Estimates, from a fitted model

Columns: ML-estimated bandgap [eV]; ML-estimated incompressibility [GPa]
WSe1.76Te0.24: 1.48 53
Rb2SnCl4Br2 (Fm-3m): 3.54 13
Sn0.6Co0.4O2 (P4_2/mnm): 1.57 190
Cs2Si2Hg3Se8: 2.31 19
TlMoSO: 1.04 67
Sr1.92Ca0.08MgWO6: 3.59 140
Ba2Y0.4Al0.6InTe5: 1.36 29
La0.75Cr0.25ScO3: 3.64 170